These calculated values have been blurred a little, so none is exact

## sapphire (Al₂O₃), Ti atom occupying an Al lattice site complexed with a Ca atom occupying an Al lattice site
approximate HSE06 results
(2+/1+) CTL above the VBM: -0.09 eV

## HfZrO4 (Pc), interstitial H next to interstitial H, an ordered alloy
approximate HSE06 results
pair binding energy ((Hᵢ-Hᵢ) (q = 0) from Hᵢ (q = -1) + Hᵢ (q = +1), positive = bound): 0.42 eV

## c-Si, substitutional B dopant complexed with a substitutional Au dopant
approximate HSE06 results
(1-/2-) CTL above the VBM: 1.27 eV

## InGaZnO₄ (P2/m), vacancy on the Zn sublattice complexed with a Mg atom occupying a Zn lattice site, ordered alloy structure
approximate HSE06 results
remark: the host may rearrange around Mg_Zn–v_Zn(0); the host may rearrange around v_Zn(0)
pair binding energy (neutral defects, positive = bound): 0.31 eV

## HfSiO₄ (I4₁/amd), Y atom occupying a Hf lattice site complexed with a F atom occupying an O lattice site
approximate HSE06 results
pair binding energy ((F_O-Y_Hf) (q = 0) from F_O (q = +1) + Y_Hf (q = -1), positive = bound): 0.77 eV

## monoclinic ZrO2 (P21/c), N on O's site next to Si on Zr's site
approximate HSE06 results
pair binding energy ((N_O-Si_Zr) (q = -1) from N_O (q = -1) + Si_Zr (q = 0), positive = bound): 0.26 eV

## C-type Sc₂O₃, N atom occupying an O lattice site complexed with a N atom occupying an O lattice site
approximate HSE06 results
pair binding energy ((N_O-N_O) (q = +3) from N_O (q = +1) + N_O (q = +2), positive = bound): 3.91 eV

## o-HfO₂ (Pca2₁), Ta atom occupying a Hf lattice site complexed with a Mg atom occupying a Hf lattice site
approximate HSE06 results
remark: the host may rearrange around Mg_Hf–Ta_Hf(+2); a lower state of Mg_Hf–Ta_Hf(+2) may be missing; the host may rearrange around Mg_Hf(+1)
pair binding energy (Fermi level at the host's own trapped hole's level, positive = bound): 0.52 eV

## rutile GeO₂ (P4₂/mnm), Si atom occupying a Ge lattice site complexed with an Al atom occupying a Ge lattice site
approximate HSE06 results
pair binding energy (neutral defects, positive = bound): 0.59 eV

## rhombohedral perovskite LaAlO₃, interstitial H atom complexed with a vacancy on the La sublattice
approximate HSE06 results
remark: the host may rearrange around v_La–H_i(0)
pair binding energy (neutral defects, positive = bound): 6.23 eV

## monoclinic Ga₂O₃, vacancy on the O sublattice complexed with a S atom occupying an O lattice site
approximate HSE06 results
(2+/0) CTL above the VBM: 2.89 eV

## α-quartz SiO₂ (P3₂21), N atom occupying an O lattice site complexed with a Ge atom occupying a Si lattice site
approximate HSE06 results
(1+/0) CTL below the CBM: 6.55 eV

## fcc Ni, Re–vacancy pair moving on the Ni sublattice
approximate r²SCAN results
ΔEm for 3D migration: 1.94 eV

## tungstenite (WS₂) (P6₃/mmc), N atom occupying a S lattice site complexed with a Mo atom occupying a W lattice site
approximate HSE06 results
pair binding energy (Fermi level in the middle of the gap, positive = bound): 0.11 eV

## SnO2 (P42/mnm), Ti migration by the vacancy mechanism, rutile, on Sn's site, paired with a vacancy of Sn, charge -4
approximate r²SCAN results
migration energy barrier along the [0 0 1] direction: 3.06 eV

## ZrSiO4 (I41/amd), N on O's site next to P on Si's site
approximate HSE06 results
pair binding energy ((N_O-P_Si) (q = +2) from N_O (q = +1) + P_Si (q = +1), positive = bound): -0.18 eV